# Output of a DFT surrogate for materials that may not exist (not calculations)

ML-DFT-r2SCAN gives non-crystalline magnesium titanium tungsten silicon oxide (Ti/(Mg+Ti+W+Si) = 0.13, W/(Mg+Ti+W+Si) = 0.12, Si/(Mg+Ti+W+Si) = 0.08) (remark: a learned potential made the glass) a static k value of 12.3.
ML-DFT-r2SCAN gives non-crystalline aluminum lanthanum hafnium oxide (La/(Al+La+Hf) = 0.36, Hf/(Al+La+Hf) = 0.27) (remark: a learned potential made the glass) a static k value of 17.6.
ML-DFT-r2SCAN predicts that non-crystalline ITZO (Zn:Sn:In = 80:13:7) (remark: a learned potential made the glass) has a static k value of 13.5.
ML-DFT-r2SCAN predicts that non-crystalline tin magnesium tungsten oxide (Sn0.89Mg0.07W0.04O1.97) (remark: a learned potential made the glass) has a static k value of 14.6.
ML-DFT-r2SCAN gives amorphous In60Ga26Mg14 oxide (remark: a learned potential made the glass) a static k value of 14.3.
ML-DFT-r2SCAN predicts that amorphous Hf74La26 oxynitride with 40% N (remark: a learned potential made the glass) has a static k value of 24.2.
ML-DFT-r2SCAN gives amorphous Ni53La25Si22 oxide (remark: a learned potential made the glass) a static k value of 14.0.
ML-DFT-r2SCAN predicts that amorphous Si38Al28N20Ta14 oxide (remark: a learned potential made the glass) has a static k value of 6.45.
ML-DFT-r2SCAN predicts that amorphous In65Nb35 oxide (remark: a learned potential made the glass) has a static k value of 19.4.
ML-DFT-r2SCAN gives non-crystalline gallium aluminum zinc oxide (Al/(Ga+Al+Zn) = 0.34, Zn/(Ga+Al+Zn) = 0.03) (remark: a learned potential made the glass) a static k value of 10.4.
ML-DFT-r2SCAN predicts that amorphous Ta68Mo32 oxide (remark: a learned potential made the glass) has a static k value of 18.1.
ML-DFT-r2SCAN predicts that non-crystalline aluminum barium silicon oxide (Ba/(Al+Ba+Si) = 0.19, Si/(Al+Ba+Si) = 0.09) (remark: a learned potential made the glass) has a static k value of 9.1.
ML-DFT-r2SCAN predicts that amorphous Ga67S33 (remark: a learned potential made the glass) has a static k value of 18.0.
ML-DFT-r2SCAN gives amorphous Sb45As6Se49 (remark: a learned potential made the glass) a static k value of 28.7.
ML-DFT-r2SCAN predicts that amorphous Zr45Hf33La22 oxynitride with 6% N (remark: a learned potential made the glass) has a static k value of 23.1.
ML-DFT-r2SCAN predicts that non-crystalline tantalum lead oxide (Ta0.96Pb0.04O2.44) (remark: a learned potential made the glass) has a static k value of 19.6.
ML-DFT-r2SCAN gives amorphous Ti65Zr20Ta15 oxide (remark: a learned potential made the glass) a static k value of 27.4.
ML-DFT-r2SCAN predicts that amorphous Ge16Sb12Se35Te37 (remark: a learned potential made the glass) has a static k value of 20.0.
ML-DFT-r2SCAN gives amorphous Mg38Si37K15Zn10 oxide (remark: a learned potential made the glass) a static k value of 7.46.
ML-DFT-r2SCAN predicts that amorphous Si93Mg7 oxynitride with 27% N (remark: a learned potential made the glass) has a static k value of 5.42.
ML-DFT-r2SCAN gives non-crystalline barium tungsten oxide (W/(Ba+W) = 0.28) (remark: a learned potential made the glass) a static k value of 13.3.
ML-DFT-r2SCAN gives non-crystalline silicon aluminum zinc lanthanum oxide (Al/(Si+Al+Zn+La) = 0.28, Zn/(Si+Al+Zn+La) = 0.07, La/(Si+Al+Zn+La) = 0.06) (remark: a learned potential made the glass) a static k value of 6.31.
ML-DFT-r2SCAN gives non-crystalline S-As-Ge (30 at.% As and 29 at.% Ge, balance S) (remark: a learned potential made the glass) a static k value of 11.6.
ML-DFT-r2SCAN gives non-crystalline ITZO (In:Sn:Zn = 68:22:10) (remark: a learned potential made the glass) a static k value of 15.8.
ML-DFT-r2SCAN predicts that non-crystalline titanium aluminum zirconium hafnium oxide (Al/(Ti+Al+Zr+Hf) = 0.21, Zr/(Ti+Al+Zr+Hf) = 0.19, Hf/(Ti+Al+Zr+Hf) = 0.16) (remark: a learned potential made the glass) has a static k value of 21.4.
ML-DFT-r2SCAN predicts that non-crystalline titanium aluminum silicon oxide (Al/(Ti+Al+Si) = 0.4, Si/(Ti+Al+Si) = 0.04) (remark: a learned potential made the glass) has a static k value of 18.1.
ML-DFT-r2SCAN predicts that amorphous Al53Sr33W14 oxide (remark: a learned potential made the glass) has a static k value of 9.9.
ML-DFT-r2SCAN gives non-crystalline germanium tantalum oxide (Ta/(Ge+Ta) = 0.37) (remark: a learned potential made the glass) a static k value of 9.8.
ML-DFT-r2SCAN gives amorphous Ga67Ge27Zr6 oxide (remark: a learned potential made the glass) a static k value of 11.0.
ML-DFT-r2SCAN predicts that non-crystalline Ge-Te-Ga-Se (26 at.% Te, 16 at.% Ga and 12 at.% Se, balance Ge) (remark: a learned potential made the glass) has a static k value of 21.2.
ML-DFT-r2SCAN gives non-crystalline SiCaON (29.7 at.% Si, 7.4 at.% Ca, 54.7 at.% O and 8.2 at.% N) (remark: a learned potential made the glass) a static k value of 6.36.
ML-DFT-r2SCAN predicts that non-crystalline potassium zinc tin oxide (K0.86Zn0.08Sn0.06O0.63) (remark: a learned potential made the glass) has a static k value of 10.5.